Estimates, from a fitted model

# ML-estimated bandgap [eV]; ML-estimated formation enthalpy per atom [eV/atom]
RbAlS3Cl4O6: 4.71, -1.53
CsPb0.13Sn0.87I3: 1.27, -1.03
Sr$_2$Y$_{0.85}$Sc$_{0.15}$NbO$_6$: 3.93, -3.42
Nd$_2$SeO$_6$: 4.48, -2.66
SnZr$_{0.6}$Ti$_{0.4}$Se$_3$: 0.79, -1.00
La0.98Fe0.9Ca0.1O3: 2.24, -2.90
BeCu$_2$SnS$_4$ (I$\bar{4}$, #82): 1.79, -0.64
SiHg$_5$Se$_4$ (I4/m, #87): 1.13, -0.24
Mg$_{1.94}$Co$_{0.06}$PbO$_4$ (Fd$\bar{3}$m, #227): 2.47, -2.15
Na$_2$CuO$_2$: 1.73, -1.35
Ca$_2$Sn$_{0.9}$Ba$_{0.1}$S$_4$: 2.38, -1.64
As$_{0.06}$P$_{0.94}$AlO$_4$: 7.92, -2.96
CsTbSe$_2$: 2.93, -1.99
Ba$_2$MgAg$_2$(SO)$_2$ (I4/mmm, #139): 2.43, -1.90
Ag$_5$P(Se$_2$Cl)$_2$: 2.25, -0.33
Ti0.6Zr0.4BrN: 1.54, -1.66
Al$_{1.68}$Fe$_{0.32}$O$_3$: 3.43, -3.16
Zn$_{0.5}$Hg$_{0.5}$S: 1.71, -0.59
Y2MnPdO6: 1.29, -2.70
Zn$_6$P$_7$: 1.34, -0.31
La$_2$In$_4$Te$_9$: 0.66, -0.88
Y$_2$ZnS$_4$: 2.78, -1.99
KAg$_2$SbSe$_3$: 1.70, -0.48
SnAsHO$_3$ (Cc, #9): 3.48, -1.32
Na$_3$Al$_3$Zn$_2$Te$_8$: 2.17, -0.76
Ho$_2$SnSe$_5$: 0.83, -1.46
SrTaPO$_2$: 1.27, -2.52
Cs$_9$CdAs$_6$I$_{27}$Br$_2$: 1.89, -0.91
Li$_2$HgTe$_2$: 1.26, -0.73
Sr$_3$La$_{0.88}$As$_{1.12}$O$_{2.76}$: 1.68, -2.69
TbAgTe2: 1.15, -1.04
Cd3SnS5: 2.13, -0.67